| Formula | Space group | Theory | Isotopically pure average lattice thermal conductivity at room temperature (r2SCAN, BTE) [W/m-K] |
|---|---|---|---|
| monoclinic ZnIn₂SeS₃ | P2/m, No. 10 | ML-r2SCAN+rVV10 | 5.5 |